Estimated by a model fitted to DFT

Within estimated r2SCAN, O_Si–V_Si pair in charge state 0 in 3C-SiC is found to have a hopping barrier for long-range diffusion of 6.71 eV.
Au migration by the interstitial mechanism in HfO2 (space group P21/c) (monoclinic, charge +1) was studied in surrogate r2SCAN, where its long-range migration barrier equals 2.38 eV.
Within ML-HSE06, the -1 state of interstitial I atoms in bixbyite Sc2O3 is found to have an energy barrier for diffusion (excluding formation) of 1.72 eV.
Within ML-predicted r2SCAN, Ar_int carrying total charge +2 in rutile GeO2 is found to have a long-range migration barrier of 0.77 eV.
Mobile interstitial H with charge -1 in zinc-blende InP was studied in surrogate HSE06, where its migration barrier equals 1.12 eV.
Within estimated r2SCAN, substitutional Ge on the B sublattice diffusing with a B vacancy, q = -1 in zinc-blende BAs is found to have a long-range migration barrier of 3.55 eV.
Nb_Zn bound to a nearest-neighbour Zn vacancy in charge state -2 in zinc-blende ZnSe was studied in estimated r2SCAN, where its migration barrier equals 1.61 eV.
Within ML-estimated HSE06, Br in interstitial configuration in charge state +3 in Si3N4 (space group P63/m) (β-phase) is found to have an energy barrier for diffusion (excluding formation) of 0.52 eV.
Diffusing Sc interstitials with charge +3 in Al2O3 (space group R-3c) (corundum) was studied in surrogate HSE06, where its kinetic barrier to long-range diffusion equals 3.57 eV.
Within estimated r2SCAN, Mg migration by the vacancy mechanism in Ta (space group Im-3m) (bcc, on Ta's site, paired with a vacancy of Ta) is found to have a migration enthalpy of 0.78 eV.
Sc(i)^+3 in SnO2 (rutile) was studied in estimated HSE06, where its migration barrier equals 0.55 eV.
Re in interstitial configuration [+2] in garnet Y3Al5O12 was studied in surrogate HSE06, where its energy barrier for diffusion (excluding formation) equals 1.32 eV.
Within ML-estimated r2SCAN, the +1 state of mobile interstitial K in BN (zinc-blende) is found to have a hopping barrier for long-range diffusion of 1.6 eV.
Within ML-HSE06, Cl_O–V_O pair in charge state +1 in La2O3 (hexagonal) is found to have an energy barrier for diffusion (excluding formation) of 2.73 eV.
Within ML-estimated r2SCAN, Sb_Cd bound to a nearest-neighbour Cd vacancy in the +1 charge state in CdTe (zinc-blende) is found to have an energy barrier for diffusion (excluding formation) of 1.53 eV.
Interstitially diffusing Si with charge -1 in C (space group Fd-3m) (diamond-cubic) was studied in ML-predicted HSE06, where its long-range migration barrier equals 3.22 eV.
Within ML-estimated r2SCAN, O_Ni + V_Ni complex in NiSi (orthorhombic) is found to have a migration enthalpy of 2.12 eV.
Within estimated HSE06, I migration by the interstitial mechanism in HfZrO4 (space group Pc) (ordered ferroelectric, charge +1) is found to have a migration enthalpy of 1.1 eV.
N migration by the interstitial mechanism in CaF2 (space group Fm-3m) (fluorite-type, charge 0) was studied in ML-predicted r2SCAN, where its kinetic barrier to long-range diffusion equals 0.59 eV.
Within ML-HSE06, the Se interstitial in charge state -2 in InGaZnO4 (ordered crystalline) is found to have an energy barrier for diffusion (excluding formation) of 1.11 eV.
Within ML-predicted r2SCAN, Zr on Si moving with a neighbouring V_Si in fluorite-type CoSi2 is found to have a migration energy of 2.11 eV.
Within ML-predicted HSE06, the +2 state of diffusing Sn interstitials in GaSb (space group F-43m) (zinc-blende) is found to have a migration barrier of 1.2 eV.
Within ML-HSE06, the N interstitial with charge +1 in SiO2 (α-quartz) is found to have a rate-limiting migration barrier of 1.61 eV.
Within surrogate HSE06, Ru_i(+1) in SiGe (ordered zinc-blende) is found to have a migration barrier of 0.98 eV.
Ir-site W with an adjacent Ir vacancy in fcc Ir was studied in ML-estimated r2SCAN, where its migration energy equals 2.57 eV.